Surrogate-model predictions

compound & functional & remark & work of separation W$_{sep}$ [J/m2] \\
\hline
P63/mmc Ru(10-10) on Fm-3m AgCl(100) & estimated r2SCAN+rVV10 & this method failed a lab check: work of separation & 1.64 \\
Ta$_2$C(0001) on a GdScO$_3$(110) substrate & estimated r2SCAN+rVV10 & this method failed a lab check: work of separation & 2.22 \\
I4/mcm Ba3SiO5(110) on Pmc21 AlInN2(100) [wurtzite (11-20)] & estimated r2SCAN+rVV10 & - & 2 \\
Pm-3m LiTl(111) on P63/mmc Nb4AlC3(0001) & estimated r2SCAN+rVV10 & - & 2.47 \\
V(110)/ZnF$_2$(100) (rutile structure) interface & estimated r2SCAN+rVV10 & this method has passed no lab check, and failed one on pairs that react & 2.57 \\
P6222 NbSi2(10-10) on Pm-3m NbIr3(110) & estimated r2SCAN+rVV10 & - & 5.59 \\
Lu(10-10) on a Pt(100) substrate & estimated r2SCAN+rVV10 & - & 6.01 \\
C2/c Cu6Sn5(001) on Fd-3m LaRh2(100) & estimated r2SCAN+rVV10 & - & 2.98 \\